Surrogate-model predictions for real and hypothetical materials (not first-principles results)

With ML-r²SCAN+rVV10, we obtain for a Tl (0001)/B-terminated TaB2 (0001) (aluminium diboride structure) stack (remark: this method failed a lab check) an ideal work of separation (W_sep) of 1.41 J/m^2.
With ML-r²SCAN+rVV10, we obtain for V(110) on MoO2(100) (tugarinovite structure) (remark: this method failed a lab check) an ideal work of separation (W_sep) of 3.75 J/m^2.
Calculations on an Os (0001)/Hf-terminated HfB2 (0001) (aluminium diboride structure) stack with ML-r²SCAN+rVV10 (remark: this method failed a lab check) yield an ideal work of separation (W_sep) of 5.93 J/m^2.
Calculations on a Co (0001)/Ti-terminated Ti2AlN (0001) (211 MAX structure) stack with ML-r²SCAN+rVV10 (remark: this method failed a lab check) yield an ideal work of separation (W_sep) of 5.30 J/m^2.
With ML-r²SCAN+rVV10, we obtain for a Sr (111)/HfN (110) (rock salt structure) stack (remark: this method failed a lab check) an ideal work of separation (W_sep) of 2.33 J/m^2.
With ML-r²SCAN+rVV10, we obtain for an Ag (001)/SrMoO4 (112) (scheelite structure) stack (remark: this method failed a lab check) an ideal work of separation (W_sep) of 0.59 J/m^2.
Calculations on Cr(110) on Bi2O3(−101) (bismite structure) with ML-r²SCAN+rVV10 (remark: this method failed a lab check) yield an ideal work of separation (W_sep) of 2.20 J/m^2.
Calculations on an Ir (001)/KBr (110) (rock salt structure) stack with ML-r²SCAN+rVV10 (remark: this method failed a lab check) yield an ideal work of separation (W_sep) of 0.71 J/m^2.